Crystal	Method	Remark	Ec − EF at the interface [eV]
Hf3AlN (010) [Cmcm] on top of CdCl2 (0001) [R-3m]	ML-r²SCAN+rVV10 with HSE06 band edges	this method failed a lab check	0.51